Estimated by a model fitted to DFT

Pm-3m TmTl (110)/Pmc2_1 AlInN2 (100) [wurtzite (11-20)]
functional: ML-estimated r2SCAN+rVV10
remark: this method failed a lab check: work of separation
ideal work of separation: 2.26 J/m2

Fd-3m ScNi2 (111)/R-3 BiI3 (0001)
functional: ML-estimated r2SCAN+rVV10
remark: this method failed a lab check: work of separation
ideal work of separation: 1.39 J/m2